Properties predicted by machine learning for materials that may not exist (not simulated directly):

Task: estimate the ML-r²SCAN shifted to the HSE06 gap result for GdAlGe₂O₇ (P2₁/c).
Answer: Δn at 589 nm 0.04

Task: estimate the ML-r²SCAN+rVV10 and r²SCAN result for TlLuSe2 (R-3m).
Answer: hole polaron binding energy 24 meV

Task: estimate the ML-r2SCAN meta-GGA result for Dy2Te3O12 (C2/c) (at 300 K).
Answer: lattice thermal conductivity at a grain size of 100 nm 2.7 W/(m K)

Q: What does ML-r²SCAN+rVV10 with HSE06 band edges give for Pm-3m YPt3(110) on I-42m Ag2ZnSnS4(001) (remark: this method failed a lab check)?
A: The p-SBH is 1.0 eV.